Estimates from a network trained on simulations for real and hypothetical materials

Compound  Space group  Theory  Result
Mg2Si5V4  Ibam  ML-r²SCAN  F_vib(298 K) 23 meV/atom
Ni2BiTaO6  R3  ML-r2SCAN+U  predicted direct-gap volume deformation potential aV 1.4 eV
Ba2Rh3Ga  R-3m  ML-r²SCAN  elastic stiffness constant C13 65 GPa
LaNbZn  P4/nmm  ML-r²SCAN  CIELAB lightness 82
La2In4IrAu  Amm2  ML-r²SCAN  interband ε2 at 1.25 eV 29
Cr2Nb3Ru  P4/mmm  ML-r²SCAN  cohesive energy per atom 5.4 eV per atom
Ca3Si6NiPt2  P-1  ML-r²SCAN  Poisson's ratio σ 0.28
C12H12CdN10O2  P21/c  ML-r2SCAN+rVV10  n-type DOS effective mass 8 m₀